Machine-learning estimates, not calculations

a film of Ni3C(11-23) on PdTe2(0001) was studied in surrogate r2SCAN+rVV10, where its interfacial work of separation equals 2.09 J m-2. a film of ZnO(10-10) on BiGaO3(100) was studied in surrogate r2SCAN+rVV10, where its interfacial work of separation equals 1.6 J m-2. a film of Te2O5(100) on Th2N2Te(101) was studied in surrogate r2SCAN+rVV10, where its interfacial work of separation equals 1.95 J m-2. Within surrogate r2SCAN+rVV10, Fm-3m Au(111) on P6/mmm CoSn(10-10) is found to have an interfacial work of separation of 2.62 J m-2. Within surrogate r2SCAN+rVV10, a film of CoSn2(101) on cubic TaN(100) is found to have an interfacial work of separation of 1.68 J m-2. a film of tetragonal MoO2(100) on CoB(110) was studied in surrogate r2SCAN+rVV10, where its interfacial work of separation equals 1.95 J m-2. a film of Be(10-10) on CaCN2(01-12) was studied in surrogate r2SCAN+rVV10 (remark: this method failed a lab check: work of separation), where its interfacial work of separation equals 1.16 J m-2. P63/mmc Mg(0001) on F-43m InSb(111)B was studied in surrogate r2SCAN+rVV10 (remark: this method failed a lab check: work of separation), where its interfacial work of separation equals 1.02 J m-2. Within surrogate r2SCAN+rVV10, Fm-3m Co(111) on R-3m RbTmS2(10-11) (remark: this method failed a lab check: work of separation) is found to have an interfacial work of separation of 1.12 J m-2. Within surrogate r2SCAN+rVV10, Zr(0001) on Ta-ended Ta2B(001) (CuAl2 structure) (remark: this method has passed no lab check, and failed one on pairs that react) is found to have an interfacial work of separation of 4.02 J m-2. a film of TiN(100) on ScRh3(110) was studied in surrogate r2SCAN+rVV10, where its interfacial work of separation equals 2.77 J m-2. a film of Ir4Si5(001) on Ag2F(01-11) was studied in surrogate r2SCAN+rVV10, where its interfacial work of separation equals 2.42 J m-2. Within surrogate r2SCAN+rVV10, P63/mmc TaS2(0001) on Cmcm VB(010) is found to have an interfacial work of separation of 2.96 J m-2. a film of Ti(10-10) on IrGe(001) was studied in surrogate r2SCAN+rVV10, where its interfacial work of separation equals 4.6 J m-2. a film of SiO2(110) [I-42d] on BaGeF6(10-10) was studied in surrogate r2SCAN+rVV10, where its interfacial work of separation equals 1.3 J m-2. the CuPd(110)–B-terminated YB2(0001) interface was studied in surrogate r2SCAN+rVV10 (remark: this method has passed no lab check, and failed one on pairs that react), where its interfacial work of separation equals 4.66 J m-2. a film of ZrGe2(010) on Li3N(11-20) was studied in surrogate r2SCAN+rVV10 (remark: this method failed a lab check: work of separation), where its interfacial work of separation equals 2.14 J m-2. Within surrogate r2SCAN+rVV10, a film of Nb3Au(110) on NaAlF4(010) (remark: this method failed a lab check: work of separation) is found to have an interfacial work of separation of 0.61 J m-2. Within surrogate r2SCAN+rVV10, a film of Co2FeAl(110) on Mo3Ga(110) is found to have an interfacial work of separation of 4.72 J m-2. a film of ZnSiAs2(110) on SrN2O6(110) was studied in surrogate r2SCAN+rVV10, where its interfacial work of separation equals 0.32 J m-2. Within surrogate r2SCAN+rVV10, a film of Pd(111) on B6O(0001) (remark: this method failed a lab check: work of separation) is found to have an interfacial work of separation of 4.32 J m-2. a film of BiF3(100) on SrO(100) was studied in surrogate r2SCAN+rVV10, where its interfacial work of separation equals 0.86 J m-2. P42/mnm RuO2(100) on Fm-3m Pb(111) was studied in surrogate r2SCAN+rVV10, where its interfacial work of separation equals 1.16 J m-2. Within surrogate r2SCAN+rVV10, a film of Hf(10-11) on WN(0001) is found to have an interfacial work of separation of 5.73 J m-2. Within surrogate r2SCAN+rVV10, Fd-3m LuRh2(110) on Pm-3m HfRu(100) is found to have an interfacial work of separation of 5.25 J m-2. a film of TiW(110) [bcc (110)] on PrHg(110) was studied in surrogate r2SCAN+rVV10, where its interfacial work of separation equals 2.57 J m-2. a film of Sr(10-10) on HfB2(11-20) was studied in surrogate r2SCAN+rVV10, where its interfacial work of separation equals 2.23 J m-2. Within surrogate r2SCAN+rVV10, a film of Ga(111) on Mg2Sn(111) (remark: this method failed a lab check: work of separation) is found to have an interfacial work of separation of 1.13 J m-2. Within surrogate r2SCAN+rVV10, P63/mmc Cr2AlC(0001) on I41/amd LuPO4(110) (remark: this method failed a lab check: work of separation) is found to have an interfacial work of separation of 1.37 J m-2. a film of LaTe(100) on TiRu(100) was studied in surrogate r2SCAN+rVV10, where its interfacial work of separation equals 2.63 J m-2. Within surrogate r2SCAN+rVV10, Pm-3m Ni3Ge(111) on Im-3m Nb(110) is found to have an interfacial work of separation of 4.35 J m-2. Within surrogate r2SCAN+rVV10, a film of Ru7B3(10-10) on Bi(01-12) is found to have an interfacial work of separation of 2.52 J m-2.